Ta4CO (I4_1md, No. 109) / ML-DFT-r2SCAN / intrinsic resistivity at 300 K: 26.9 μΩ·cm
Sr2TeSe (R3m, No. 160) / ML-r2SCAN+rVV10 / isotropic average of the lattice thermal conductivity tensor at room temperature without isotopic disorder (phonon Boltzmann equation, r2SCAN meta-GGA): 3.06 W/(m·K)
amorphous As19Ga11Sb16Te54 / an ML model of a learned potential / ρ_mass: 5.56 g/cm3
Ti3Ni8Pt3Au (P-3m1) / ML-DFT-r2SCAN / intrinsic resistivity at 300 K: 27.3 μΩ·cm